Estimated by a model fitted to DFT

Fm-3m Rh2P(111) on P-3m1 La2O2S(0001); ML-r2SCAN+rVV10 (remark: this method failed a lab check: work of separation); work per unit area to separate the interface into two free surfaces: 1.6 J/m2
Pd4S (100) with a MoN (11-20) overlayer; ML-r2SCAN+rVV10; work per unit area to separate the interface into two free surfaces: 3.6 J/m2
ScPtSb (100) with a Ni5Ge3 (100) overlayer; ML-r2SCAN+rVV10 (remark: this method failed a lab check: work of separation); work per unit area to separate the interface into two free surfaces: 2.6 J/m2
TaTe2 (20-1) with a Ti2O (10-10) overlayer; ML-r2SCAN+rVV10; work per unit area to separate the interface into two free surfaces: 2.1 J/m2
InS (101) with an Ag3Sn (100) overlayer; ML-r2SCAN+rVV10 (remark: this method failed a lab check: work of separation); work per unit area to separate the interface into two free surfaces: 0.8 J/m2
Sc5Ge3 (10-10) with a TiH2 (101) overlayer; ML-r2SCAN+rVV10; work per unit area to separate the interface into two free surfaces: 2.2 J/m2
Sc3InN (100) with a SiTe2 (0001) overlayer; ML-r2SCAN+rVV10; work per unit area to separate the interface into two free surfaces: 2.7 J/m2
TiO (201) with a NiGe (011) overlayer; ML-r2SCAN+rVV10; work per unit area to separate the interface into two free surfaces: 2.5 J/m2
CdTe (100) with a BaSnO3 (100) overlayer; ML-r2SCAN+rVV10; work per unit area to separate the interface into two free surfaces: 0.8 J/m2
Ag2F (10-10) with a TaSb2 (20-1) overlayer; ML-r2SCAN+rVV10; work per unit area to separate the interface into two free surfaces: 1.1 J/m2
AgLaOS (102) with a Cu2CdSnS4 (001) overlayer; ML-r2SCAN+rVV10; work per unit area to separate the interface into two free surfaces: 0.7 J/m2
Ba2Nb5O9 (001) with a Fe3O4 (100) overlayer; ML-r2SCAN+rVV10; work per unit area to separate the interface into two free surfaces: 2 J/m2
NbSi2 (0001) with a Pm (0001) overlayer; ML-r2SCAN+rVV10; work per unit area to separate the interface into two free surfaces: 3.1 J/m2
CoAl2O4 (110) with a CuAu3 (110) overlayer; ML-r2SCAN+rVV10 (remark: this method failed a lab check: work of separation); work per unit area to separate the interface into two free surfaces: 1.5 J/m2
TbZn (100) with a Cu (100) overlayer; ML-r2SCAN+rVV10; work per unit area to separate the interface into two free surfaces: 3.3 J/m2
Ir (111) with a Co2B (101) overlayer; ML-r2SCAN+rVV10; work per unit area to separate the interface into two free surfaces: 5.1 J/m2